Formula, Space group, Case, Method, Remark, ΔE_f(q = -1) with the Fermi energy at the VBM [eV]
AgAs4BiIn6S18, Pnma, "F on the S site, under the most favorable growth conditions for the defect", ML-r2SCAN+rVV10 with HSE06 band edges, further charges may be stable, 2.54
Po3ScY, C2/m, "Mg on the Sc site, under the most favorable growth conditions for the defect", ML-r2SCAN+rVV10 with HSE06 band edges, further charges may be stable, 0.47